According to ML-r²SCAN, a film of BeZr on amorphous SiO2 (remark: a learned potential made the glass) has a rigid work of separation of 2.95 J/m^2.
According to ML-r2SCAN+rVV10, Cs2CeBiS4 (space group P2/m) has a formation enthalpy of -1.54 eV/atom.
According to ML-r²SCAN, orthorhombic CaTbRe2Si4Ge2Se2 (space group Fmmm) has a modulus of elasticity in shear of 71 GPa.
At the ML-r²SCAN level, the (010) face of orthorhombic Ac-Ir-In compound AcIr2In2 (space group Pmn2_1) shows a work function φ of 3.59 eV.
According to ML-r2SCAN+rVV10, glassy Se0.56Zn0.23Sb0.12Te0.09 (remark: a learned potential made the glass) has a modulus of elasticity in tension of 25.1 GPa.
At the ML-r2SCAN+U level, a neutral Vac_{Ni} center in monoclinic Ni2Te3O8 (space group C2/c) (Ni-rich conditions) shows an E_f of 4.85 eV.
According to ML-r²SCAN, Y26Ge9B8P7 (space group P4/mmm) has an incompressibility of 85 GPa.
At the ML-r2SCAN+rVV10 level, amorphous Si26Al11Te53Se10 (remark: a learned potential made the glass) shows a dens. of 4.20 g cm⁻³.